# Estimates from a network trained on simulations for real and hypothetical materials (not calculations)

We ran ML-r2SCAN on hexagonal Ba1 O6 Pb1 Ti2 in #186 and found that its static relative permittivity is 87. We ran ML-PBEsol+U on orthorhombic Ag2 Cl4 Sn1 in #42 and found that its static relative permittivity is 22. When AgAlCl4 in Pna21 is calculated with ML-r2SCAN and r2SCAN+rVV10, the static relative permittivity is 4.9. We ran ML-r2SCAN and r2SCAN+rVV10 on orthorhombic Ag1 Cs1 I2 in #63 and found that its static relative permittivity is 7. When cubic Ba6 Ca1 O9 Zn2 in #215 is calculated with ML-r2SCAN+U, with PBEsol+U's ε∞, the static relative permittivity is 22. We ran ML-r2SCAN on AsPPb3O8 in C2 and found that its static relative permittivity is 24. We ran ML-r2SCANh on Ruddlesden–Popper Sr3Sn2O7 in #36 and found that its static relative permittivity is 16. We ran ML-HSE06 on rhombohedral Mg1 O3 Ta1 in #155 and found that its static relative permittivity is 18. We ran ML-r2SCAN on tetragonal barium tungstate (BaWO4) in #125 and found that its static relative permittivity is 10. When monoclinic Si7H17C7NO2 in #4 is calculated with ML-r2SCAN and r2SCAN+rVV10, the static relative permittivity is 3.7. When YCrBRhO6 in P-1 is calculated with ML-r2SCAN0, the static relative permittivity is 12. We ran ML-r2SCAN+rVV10 on triclinic As1 Ca1 In3 S4 in #1 and found that its static relative permittivity is 10.